Surrogate-model predictions

## baddeleyite-type HfO$_{2}$, vacancy-In pair (V$_{Hf}$–In$_{Hf}$)
surrogate HSE06 results
binding energy for (In$_{Hf}$-V$_{Hf}$)$^{+}$ formed from In$_{Hf}^{0}$ + V$_{Hf}^{+}$ (isolated defects minus complex): 0.71 eV

## wurtzite GaN, Sn-Ba pair (Sn$_{Ga}$–Ba$_{Ga}$)
ML-HSE06 results
binding energy for (Ba$_{Ga}$-Sn$_{Ga}$)$^{2+}$ formed from Ba$_{Ga}^{+}$ + Sn$_{Ga}^{+}$ (isolated defects minus complex): -0.24 eV